According to an ML model of a dielectric-dependent hybrid + spin-orbit coupling, the junction between strontium stannate and AgNb₀.₇₅Ta₀.₂₅O₃ (substrate: Ba₀.₅Pb₀.₅Hf₀.₅Ti₀.₅O₃(001)) (remark: this method failed a lab check) has a hole barrier from the first layer into the second of -1.27 eV.
According to ML-HSE06 + spin-orbit coupling, In0.1875Al0.8125As0.75Sb0.25/In0.125Ga0.875Sb on InP(001) (remark: this method failed a lab check) has an electron barrier from the first layer into the second of -0.10 eV.
At the ML-r2SCAN level, orthorhombic CsSmMo₂O₈ in #49 shows a formation energy of -2.64 eV/atom.
According to ML-r2SCAN, a-Y₀.₆₈Ga₀.₂₁Sr₀.₁₁OxNy (N/(N+O) = 0.37) (remark: a learned potential made the glass) has a predicted gap with tail states of 2.55 eV.
According to ML-r2SCAN, HfPt2Pd in Pmmn has a plasma frequency of 3.73 eV.
According to ML-r2SCAN with HSE06 band edges, Nb3Ga on GaN(0001) (remark: this method failed a lab check) has an electron barrier of 0.68 eV.
According to ML-r2SCAN+rVV10, orthorhombic RbAgBeO₂ in #67 has a hole mass of 1.23 m_e.
At the ML-r2SCAN with HSE06 band edges level, ErPt₃ on a gallium arsenide (100) substrate (remark: this method failed a lab check; 4f levels left out) shows an electron barrier of 0.61 eV.